Estimates for ideal, clean interfaces

At the surrogate r2SCAN+rVV10 level, cubic Y2Ti2O7(100) on top of rhombohedral BaNiF6(10-10) shows a W_sep of 0.98 J/m^2.
At the surrogate r2SCAN+rVV10 level, tetragonal Sr4P2O(001) on top of monoclinic GdTaO4(11-1) shows a W_sep of 0.78 J/m^2.
At the surrogate r2SCAN+rVV10 level, orthorhombic Pd2B(010) on top of monoclinic MoTe2(001) shows a W_sep of 1.08 J/m^2.
According to surrogate r2SCAN+rVV10, a K(110) coating on ZrO2(101) (tetragonal zirconia structure) (remark: this method failed a lab check: a work of adhesion's change between two substrates) has a W_sep of 0.59 J/m^2.
At the surrogate r2SCAN+rVV10 level, cubic TmMg(100) on top of cubic Pt(111) shows a W_sep of 4.99 J/m^2.
At the surrogate r2SCAN+rVV10 level, cubic SrMg(110) on top of rhombohedral BaTiO3(11-20) (remark: this method failed a lab check: work of separation) shows a W_sep of 1.9 J/m^2.
At the surrogate r2SCAN+rVV10 level, Pm-3m Fe4N(100) on Fd-3m ZnGa2O4(100) (remark: this method failed a lab check: work of separation) shows a W_sep of 3.69 J/m^2.
At the surrogate r2SCAN+rVV10 level, cubic TbMg(111) on top of cubic LiBr(100) (remark: this method failed a lab check: work of separation) shows a W_sep of 0.66 J/m^2.
According to surrogate r2SCAN+rVV10, Pm-3m Ni3Si(110) on Pmmn Cu3Al(001) has a W_sep of 4.19 J/m^2.
According to surrogate r2SCAN+rVV10, orthorhombic Mo2C(101) on top of trigonal BaZnO2(10-10) (remark: this method failed a lab check: work of separation) has a W_sep of 2.88 J/m^2.
At the surrogate r2SCAN+rVV10 level, C2/c ZnSiO3(100) on R3m MoS2(0001) shows a W_sep of 0.45 J/m^2.
According to surrogate r2SCAN+rVV10, a La(111) coating on TiC(001) (rock salt structure) (remark: this method has passed no lab check, and failed one on pairs that react) has a W_sep of 2.32 J/m^2.
At the surrogate r2SCAN+rVV10 level, cubic LaZn(100) on top of cubic BP(110) (remark: this method failed a lab check: work of separation) shows a W_sep of 2.39 J/m^2.
According to surrogate r2SCAN+rVV10, CuZn(110) on Mo2C(101) (ζ-Fe2N structure) (remark: this method has passed no lab check, and failed one on pairs that react) has a W_sep of 3 J/m^2.
According to surrogate r2SCAN+rVV10, P63/mmc Be(0001) on P213 PtAl(111) has a W_sep of 3.55 J/m^2.
At the surrogate r2SCAN+rVV10 level, cubic RbHgF3(110) on top of tetragonal HgCdTe2(001) [zincblende (100)] shows a W_sep of 0.36 J/m^2.
According to surrogate r2SCAN+rVV10, cubic TaC(100) on top of cubic HfIr3(100) has a W_sep of 3.98 J/m^2.
At the surrogate r2SCAN+rVV10 level, a Ba(110) coating on NiSi2(111) (fluorite structure) (remark: this method has passed no lab check, and failed one on pairs that react) shows a W_sep of 1.96 J/m^2.
At the surrogate r2SCAN+rVV10 level, P4/nmm Ta2Se(001) on I4/mmm MoSi2(001) shows a W_sep of 0.68 J/m^2.
At the surrogate r2SCAN+rVV10 level, Im-3m Ta(100) on Fm-3m ThN(110) shows a W_sep of 2.89 J/m^2.
At the surrogate r2SCAN+rVV10 level, hexagonal Ti3AlC2(0001) on top of monoclinic CaAl4O7(100) (remark: this method failed a lab check: work of separation) shows a W_sep of 2.28 J/m^2.
According to surrogate r2SCAN+rVV10, cubic TbMg(111) on top of tetragonal Nb4O5(100) has a W_sep of 3.21 J/m^2.
According to surrogate r2SCAN+rVV10, cubic CoAl(110) on top of cubic Ir(111) has a W_sep of 4.9 J/m^2.
According to surrogate r2SCAN+rVV10, P63/mmc Sm(0001) on R-3m Bi2Te3(0001) (remark: this method failed a lab check: work of separation) has a W_sep of 1.63 J/m^2.
At the surrogate r2SCAN+rVV10 level, cubic CsH(100) on top of HfO2(100) (Pca21) shows a W_sep of 0.7 J/m^2.
According to surrogate r2SCAN+rVV10, P-62m Pd2Si(10-10) on Fd-3m PrMg2(110) has a W_sep of 2.99 J/m^2.
According to surrogate r2SCAN+rVV10, cubic VRh3(100) on top of tetragonal Ga2AsP(100) [zincblende (110)] (remark: this method failed a lab check: work of separation) has a W_sep of 3.22 J/m^2.
According to surrogate r2SCAN+rVV10, hexagonal YGa2(10-11) on top of tetragonal Ga2AsP(100) [zincblende (110)] (remark: this method failed a lab check: work of separation) has a W_sep of 1.47 J/m^2.
At the surrogate r2SCAN+rVV10 level, monoclinic TaAs2(20-1) on top of cubic NdCd(100) shows a W_sep of 2.82 J/m^2.
At the surrogate r2SCAN+rVV10 level, orthorhombic BaZnOS(110) on top of orthorhombic CrSBr(001) shows a W_sep of 0.35 J/m^2.
At the surrogate r2SCAN+rVV10 level, Pnma Sb2Se3(101) on Pnma LaAsTe(001) shows a W_sep of 0.51 J/m^2.
At the surrogate r2SCAN+rVV10 level, Cmcm FeAl6(100) on F-43m ZrCoBi(110) (remark: this method failed a lab check: work of separation) shows a W_sep of 2.51 J/m^2.